Machine-learning estimates, not calculations

Within ML-HSE06, a titanium substitutional on indium neighboring a tungsten substitutional on indium in bixbyite In2O3 (Ia-3, #206) is found to have an association energy (positive = bound) for (Ti_In-W_In) (q = +3) from Ti_In (q = +1) + W_In (q = +3) + e⁻ of -0.51 eV.
A fluorine substitutional on oxygen neighboring an indium substitutional on zirconium in ordered Hf0.5Zr0.5O2 (Pc, #7) (ordered alloy) was studied in estimated HSE06, where its association energy (positive = bound) for (F_O-In_Zr) (q = +1) from F_O (q = +1) + In_Zr (q = 0) equals 0.22 eV.
Within ML-HSE06, Ag on B's site next to interstitial Co in h-BN (P63/mmc) is found to have an association energy (positive = bound) for n-type limit, EF = Ec of 1.86 eV.
A cadmium substitutional on gallium neighboring interstitial carbon in zinc-blende GaP (F-43m, #216) was studied in surrogate HSE06, where its association energy (positive = bound) for (Cd_Ga-C_i) (q = +1) from Cd_Ga (q = -1) + C_i (q = +2) equals 1.22 eV.
Within estimated HSE06, a bismuth substitutional neighboring a zinc substitutional in alpha-Ge is found to have an association energy (positive = bound) for (Bi_Ge-Zn_Ge) (q = -1) from Bi_Ge (q = +1) + Zn_Ge (q = -2) of 0.8 eV.
A beryllium substitutional on aluminum neighboring interstitial chlorine in α-Al2O3 (R-3c, #167) was studied in ML-predicted HSE06, where its association energy (positive = bound) for (Be_Al-Cl_i) (q = -1) from Be_Al (q = -1) + Cl_i (q = 0) equals 0.82 eV.
Ga on B's site next to interstitial Ni in cubic BAs (F-43m) was studied in ML-HSE06, where its association energy (positive = bound) for (Ga_B-Ni_i) (q = 0) from Ga_B (q = 0) + Ni_i (q = 0) equals 0.03 eV.
Within ML-predicted HSE06, a cadmium substitutional on gallium neighboring a manganese substitutional on gallium in beta-Ga2O3 (C2/m, #12) is found to have an association energy (positive = bound) for (Cd_Ga-Mn_Ga) (q = -2) from Cd_Ga (q = -1) + Mn_Ga (q = -1) of -0.41 eV.
Within estimated HSE06, a boron substitutional on tin neighboring interstitial carbon in alpha-SnO (P4/nmm, #129) is found to have an association energy (positive = bound) for EF = Ev + Eg/2 of 2.27 eV.
A copper substitutional on gallium neighboring a tungsten substitutional on gallium in wurtzite GaN (P63mc, #186) was studied in surrogate HSE06, where its association energy (positive = bound) for neutral defects equals 4.39 eV.
Within ML-HSE06, Al on Hf's site next to Fe on Hf's site in monoclinic HfO2 (P21/c) is found to have an association energy (positive = bound) for EF = Ev + Eg/2 of -0.06 eV.
A beryllium substitutional on gallium neighboring a tin substitutional on gallium in CuAu-type In0.5Ga0.5As (ordered alloy) was studied in ML-HSE06, where its association energy (positive = bound) for (Be_Ga-Sn_Ga) (q = 0) from Be_Ga (q = -1) + Sn_Ga (q = +1) equals 0.29 eV.
A boron substitutional on germanium neighboring a phosphorus substitutional on silicon in zinc-blende Si0.5Ge0.5 (ordered alloy) was studied in ML-predicted HSE06, where its association energy (positive = bound) for neutral defects equals 1.33 eV.
An aluminum substitutional on tungsten neighboring a magnesium substitutional on tungsten in 2H-WSe2 (P63/mmc, #194) was studied in ML-estimated HSE06, where its association energy (positive = bound) for neutral defects equals 1.01 eV.
A zinc substitutional neighboring interstitial sodium in diamond cubic Si (Fd-3m, #227) was studied in ML-predicted HSE06, where its association energy (positive = bound) for (Zn_Si-Na_i) (q = 0) from Zn_Si (q = -1) + Na_i (q = +1) equals 0.75 eV.
Mg on Zr's site next to P on O's site in monoclinic ZrO2 (P21/c) was studied in ML-estimated HSE06, where its association energy (positive = bound) for (Mg_Zr-P_O) (q = -3) from Mg_Zr (q = -2) + P_O (q = -1) equals -0.23 eV.
Within surrogate HSE06, a carbon substitutional on oxygen neighboring a vacancy on the cerium sublattice in ceria (CeO2) (Fm-3m, #225) is found to have an association energy (positive = bound) for (C_O-V_Ce) (q = 0) from C_O (q = +4) + V_Ce (q = -4) of 4.76 eV.
As on C's site next to vanadium (V, which isn't a vacancy) on Si's site in 4H-SiC (P63mc) was studied in ML-predicted HSE06, where its association energy (positive = bound) for n-type limit, EF = Ec equals 1.19 eV.
A vacancy of N next to interstitial Fe in wurtzite AlN (P63mc) was studied in ML-predicted HSE06, where its association energy (positive = bound) for (V_N-Fe_i) (q = 0) from V_N (q = 0) + Fe_i (q = 0) equals 1.89 eV.
A calcium substitutional on tungsten neighboring a nickel substitutional on tungsten in tungstenite (WS2) (P63/mmc, #194) was studied in ML-estimated HSE06, where its association energy (positive = bound) for neutral defects equals 0.98 eV.
Within ML-estimated HSE06, a bromine substitutional on oxygen neighboring interstitial hydrogen in wurtzite BeO (P63mc, #186) is found to have an association energy (positive = bound) for (Br_O-H_i) (q = +2) from Br_O (q = +1) + H_i (q = +1) of -0.37 eV.
S on As's site next to interstitial H in zinc-blende AlAs (F-43m) was studied in ML-predicted HSE06, where its association energy (positive = bound) for EF = Ev + Eg/2 equals 0.85 eV.
Hf on Mg's site next to Sn on Mg's site in MgO (Fm-3m) was studied in surrogate HSE06, where its association energy (positive = bound) for (Hf_Mg-Sn_Mg) (q = -1) from Hf_Mg (q = 0) + Sn_Mg (q = -1) equals 1.02 eV.
A lanthanum substitutional on gallium neighboring a vacancy on the oxygen sublattice in InGaZnO4 (P2/m, #10) (ordered alloy) was studied in ML-HSE06, where its association energy (positive = bound) for EF = Ev + Eg/2 equals 0.64 eV.
Within surrogate HSE06, an aluminum substitutional on zinc neighboring a lanthanum substitutional on zinc in B4 ZnO is found to have an association energy (positive = bound) for EF = Ev + Eg/2 of -0.38 eV.
Al on Ca's site next to interstitial Mn in CaF2 (Fm-3m) was studied in ML-predicted HSE06, where its association energy (positive = bound) for (Al_Ca-Mn_i) (q = +3) from Al_Ca (q = +1) + Mn_i (q = +2) equals -0.12 eV.
Within ML-HSE06, a chlorine substitutional on arsenic neighboring a sulfur substitutional on arsenic in zinc-blende GaAs is found to have an association energy (positive = bound) for (Cl_As-S_As) (q = +3) from Cl_As (q = +2) + S_As (q = +1) of -0.45 eV.
A titanium substitutional on silicon neighboring interstitial lithium in β-Si3N4 (P63/m, #176) was studied in ML-predicted HSE06, where its association energy (positive = bound) for (Ti_Si-Li_i) (q = -2) from Ti_Si (q = -1) + Li_i (q = -1) equals 0.5 eV.
A silver substitutional on scandium neighboring a molybdenum substitutional on scandium in cubic Sc2O3 was studied in surrogate HSE06, where its association energy (positive = bound) for (Ag_Sc-Mo_Sc) (q = -3) from Ag_Sc (q = -2) + Mo_Sc (q = -1) equals -0.21 eV.
A zinc substitutional neighboring interstitial carbon in C (Fd-3m, #227) was studied in ML-predicted HSE06, where its association energy (positive = bound) for neutral defects equals 4.73 eV.
An indium substitutional on zinc neighboring a silicon substitutional on zinc in zinc-blende ZnSe was studied in estimated HSE06, where its association energy (positive = bound) for EF = Ev + Eg/2 equals -0.61 eV.
Within estimated HSE06, Ga on Ge's site next to Lu on Ge's site in rutile GeO2 (P42/mnm) is found to have an association energy (positive = bound) for (Ga_Ge-Lu_Ge) (q = +1) from Ga_Ge (q = 0) + Lu_Ge (q = +1) of 0.74 eV.